# ML estimates (not first-principles results)

We ran ML-r2SCAN+rVV10 on Zn4Cu2Te12As3Au3 in P2/m and found that its interband ε2 (1.5 eV) is 16.9.

When LaY2SnN in P4/mmm is calculated with ML-r²SCAN, the interband ε2 (1.5 eV) is 13.1.